Machine-learning estimates, not calculations

surrogate HSE06 run on zinc-blende GaAs, nearest-neighbor pair of interstitial N and a C atom occupying an As site finished: Fermi-level-dependent binding energy at the valence band's top = 1.22 eV
ML-predicted HSE06 run on 4H-SiC, N on Si's site next to interstitial Li finished: binding energy (positive if they attract) (N_Si(0) + Li_i(+1) → N_Si–Li_i(+1)) = 1.08 eV
ML-estimated HSE06 run on monoclinic ZrO2, Na substituting for Zr and the Ga_Zr substitutional defect on neighbouring sites finished: defect-pair binding energy for Ga_Zr(-1) + Na_Zr(+1) → Ga_Zr–Na_Zr(0) = 1.25 eV
surrogate HSE06 run on HfZrO4 [Pc], first-neighbour pair formed by the Ba_Zr substitutional defect and the Cu_Zr substitutional defect, an ordered alloy finished: energy gain upon Ba_Zr(-2) + Cu_Zr(-2) → Ba_Zr–Cu_Zr(-4) = 0.04 eV
ML-predicted HSE06 run on α-Al2O3, Hf on the Al sublattice next to B occupying one Al site finished: energy released by the reaction B_Al(-2) + Hf_Al(-1) → B_Al–Hf_Al(-3) = 2 eV
ML-estimated HSE06 run on hafnon, HfSiO4, empty O lattice site paired with a single Ag atom replacing Hf at nearest-neighbour distance finished: binding energy (Fermi level at the valence band's top) = 0.86 eV
surrogate HSE06 run on wurtzite ZnO, In on Zn's site next to interstitial Cr finished: binding energy (positive if they attract) (In_Zn(+1) + Cr_i(+1) → In_Zn–Cr_i(+2)) = -0.52 eV
estimated HSE06 run on zinc-blende BAs, P_B-N_i complex finished: binding energy (positive if they attract) (P_B(+2) + N_i(-1) → P_B–N_i(+1)) = 1.61 eV
ML-estimated HSE06 hybrid DFT run on monoclinic hafnium(IV) oxide [P21/c, No. 14], vanadium at an interstitial site neighboring a Sc substitutional on Hf finished: E_bind ((Sc_Hf–vanadium_i)^{+} from Sc_Hf^{-} + vanadium_i^{2+}, positive if bound) = 0.85 eV
estimated HSE06 run on bixbyite In2O3, Ca_In-Ta_In complex finished: binding energy, neutral complex from neutral partners = 2.98 eV
estimated HSE06 run on SiGe, ordered as zinc blende (the real alloy is random), substitutional Be on the Si sublattice paired with Pt in place of one Ge atom finished: association energy for Be_Si(-2) + Pt_Ge(+1) + h⁺ → Be_Si–Pt_Ge(0) = 1.13 eV
ML-HSE06 run on bulk 2H-WSe2, Se vacancy in the first coordination shell of the Ge-on-W substitution finished: binding energy (attraction positive) for Ge_W(-1) + v_Se(0) → Ge_W–v_Se(-1) = 0.62 eV
estimated HSE06 run on beta-Ga2O3 [C2/m], first-neighbour pair formed by Mn at an interstitial site and the K-on-Ga substitution finished: pair binding energy at total charge +2 = 1.9 eV
surrogate HSE06 run on diamond cubic Si [Fd-3m], interstitial Co next to interstitial vanadium (V, which isn't a vacancy) finished: E_b (energy released on pairing) for Co(i)× + vanadium(i)× ⇌ (Co(i)–vanadium(i))× = 0.93 eV
ML-estimated HSE06 run on hexagonal La2O3, one F atom in place of a host O atom directly beside substitutional Mn on the La site finished: energy released by the reaction F_O(+1) + Mn_La(-2) → F_O–Mn_La(-1) = 0.58 eV
surrogate HSE06 run on diamond-cubic Ge, Cr_i-Cu_i pair finished: stabilization energy of the pair in Cr_i(0) + Cu_i(+1) → Cr_i–Cu_i(+1) = 0.49 eV